Properties predicted by machine learning for materials that may not exist (not first-principles results):

ML-r2SCAN+rVV10 run on P4/mmm TaRu(101) on Cmcm YGe3(010) (remark: this method failed a lab check) finished: work of separation = 3.90 J/m²
ML-r2SCAN+rVV10 run on Fm-3m LaSe (100)/Fm-3m PaN (100) interface (remark: this method failed a lab check) finished: work of separation = 1.25 J/m²
ML-r2SCAN+rVV10 run on Im-3m Ra (110)/R3c BiFeO3 (11-20) interface (remark: this method failed a lab check) finished: work of separation = 2.46 J/m²
ML-r2SCAN+rVV10 run on P4_2/mnm RuO2 (110)/Fd-3m Si (110) interface, fit 2 (remark: this method failed a lab check) finished: work of separation = 3.32 J/m²